Neural-network predictions (not first-principles results)

| crystal | space group | system | method | remark | result |
|---|---|---|---|---|---|
| a-P0.8In0.2O2.3 on a 4H-SiC substrate | - | - | ML-r²SCAN with hybrid band edges | a learned potential made the glass; this method failed a lab check | conduction band offset (barrier for electrons) 3.10 eV |
| Ge4Se5 | I4/m, No. 87 | - | ML-r²SCAN | - | E_f -0.15 eV/atom |
| Zn5In2Te8 | Pnma | - | ML-HSE06 | - | high-frequency dielectric constant 7.86 |
| NaSi5As2 | C2/m | Si vacancy | ML-r²SCAN+rVV10 with HSE06 band edges | further charges may be stable | transition level ε(0/-) measured from the VBM 0.47 eV |
| PdZn intermetallic | P63/mmc, No. 194 | Zn–Pd exchange defect, charge: 0 | ML-r²SCAN | - | site-exchange energy for two neighboring atoms 1.23 eV |
| CoSbS3 | Pnma, No. 62 | - | ML-r²SCAN | - | conduction-band effective mass 0.97 m_0 |
| NiGe/InGaAs2(110) stack | - | - | ML-r²SCAN | - | interface energy 1.00 J/m^2 |
| Al2O3(11−20) (corundum type) with an Y(0001) overlayer | - | - | ML-r²SCAN+rVV10 | this method failed a lab check | work of separation 2.21 J/m^2 |